Machine-learning estimates for possibly hypothetical materials (not first-principles results).

Co1 Fe1 Na2 O8 P2 in P-1, (111) facet, from the bulk band edges by ML-r2SCAN+U -> IP 4.7 eV
Ca2 O8 Ti3 in C2/m, (110) facet, from the bulk band edges by ML-HSE06 -> IP 7.2 eV
KCuCl3 in P21/c, (010) surface, from the bulk band edges by ML-r2SCAN+U+rVV10 -> IP 6.6 eV
YAlO3 in R-3, (01-12) surface, from the bulk band edges by ML-r²SCAN -> IP 5.4 eV
As1 P3 Si2 Te2 in C2, (100) facet, from the bulk band edges by ML-HSE06 -> IP 5.3 eV
K6 Mg8 O11 in P-1, (1-10) facet, from the bulk band edges by ML-HSE06 -> IP 4.0 eV
Bi3 Sc1 Te6 in R-3m, (11-20) facet, from the bulk band edges by ML-r2SCAN+rVV10 -> IP 5.1 eV
Lu1 O4 Y1 in C2/c, (010) facet, from the bulk band edges by ML-HSE06 -> IP 7.0 eV